Approximate values: calculated results with some random noise added.

In approximate HSE06 with spin–orbit coupling, the CBO (Si₀.₅Ge₀.₅ relative to Ge₀.₉₆₈₇₅Sn₀.₀₃₁₂₅) associated with the junction between Ge₁₋ₓSnₓ (x = 0.03125) and Si₁₋ₓGeₓ (x = 0.5) on Ge(001) is -0.23 eV.
Based on approximate HSE06 with spin–orbit coupling, the CBO (In₀.₁₈₇₅Al₀.₈₁₂₅As₀.₆₂₅P₀.₃₇₅ relative to GaP) for GaP/In0.1875Al0.8125As0.625P0.375 on GaP0.8125Sb0.1875(001) is estimated at about -0.17 eV.
For the junction between Si₁₋ₓGeₓ (x = 0.1875) and Ge on Si₀.₈₁₂₅Ge₀.₁₈₇₅(001), the CBO (Ge relative to Si₀.₈₁₂₅Ge₀.₁₈₇₅) expected from approximate HSE06 with spin–orbit coupling is about 0.48 eV.
Method: approximate HSE06 with spin–orbit coupling; property: CBO (ZnS₀.₃₁₂₅Te₀.₆₈₇₅ relative to Zn₀.₂₅Mg₀.₇₅Se); structure: the junction between ZnₓMg₁₋ₓSe (x = 0.25) and ZnS₁₋ₓTeₓ (x = 0.6875) on InP(001); value: about -0.05 eV.
Turning to the junction between AlₓGa₁₋ₓAs (x = 0.8125) and In₀.₀₆₂₅Ga₀.₉₃₇₅As₀.₀₆₂₅P₀.₉₃₇₅ on GaAs(001), the approximate HSE06 with spin–orbit coupling CBO (In₀.₀₆₂₅Ga₀.₉₃₇₅As₀.₀₆₂₅P₀.₉₃₇₅ relative to Al₀.₈₁₂₅Ga₀.₁₈₇₅As) amounts to 0.04 eV.
The entry for GaAs/In0.4375Ga0.5625As0.25P0.75 on GaAs(001) records the approximate HSE06 with spin–orbit coupling CBO (In₀.₄₃₇₅Ga₀.₅₆₂₅As₀.₂₅P₀.₇₅ relative to GaAs) as about 0.2 eV.
Using approximate dielectric-dependent hybrid with spin–orbit coupling, we find that the CBO (β-AlIn₀.₅Ga₀.₅O₃ relative to β-Al₁.₅In₀.₅O₃) for the junction between β-(AlₓIn₁₋ₓ)₂O₃ (x = 0.75) and β-AlInₓGa₁₋ₓO₃ (x = 0.5) on β-Al₁.₅In₀.₅O₃(001) is -0.68 eV.
As for the junction between β-(AlₓGa₁₋ₓ)₂O₃ (x = 0.375) and β-Al₀.₅In₀.₂₅Ga₁.₂₅O₃ on β-Ga₂O₃(001), the CBO (β-Al₀.₅In₀.₂₅Ga₁.₂₅O₃ relative to β-Al₀.₇₅Ga₁.₂₅O₃) with approximate dielectric-dependent hybrid with spin–orbit coupling comes out at about -0.57 eV.
